Surrogate-model predictions for real and hypothetical materials (not simulated directly)

When CaTe(100)/NaTmS<sub>2</sub>(10-14) is calculated with ML-r2SCAN+rVV10 with HSE06 band edges (remark: 4f levels left out), the valence offset (film less substrate) is 1.39 eV.
When InGaO<sub>3</sub>(11-20)/GeF<sub>2</sub>(011) is calculated with ML-r2SCAN+rVV10 with HSE06 band edges, the valence offset (film less substrate) is -1.13 eV.